Estimates, from a fitted model

For each compound: ML-estimated thermal expansion coefficient [ppm/°C]; ML-estimated melting point [K]; ML-estimated bulk modulus B [gigapascals]; ML-estimated Debye temperature [K]; ML-estimated volume per atom [Å³ per atom]
MgCo$_2$GeS$_6$ (R3, rhombohedral) 12.0, 1213, 62, 346, 18.20
Zn$_{0.68}$Co$_{0.32}$O 10.2, 1782, 157, 446, 10.72
Hf$_{0.97}$Ti$_{0.03}$C 7.3, 4030, 243, 568, 12.70
Mo0.96Ru0.04 5.6, 2705, 265, 451, 15.46
TaO$_3$ 3.4, 2028, 148, 413, 12.17
EuC$_{13}$ 6.5, 2184, 150, 701, 9.41
MgTi2S5 15.2, 1424, 68, 384, 19.24
Ba$_2$ScFePO$_3$ 13.2, 1882, 83, 334, 17.56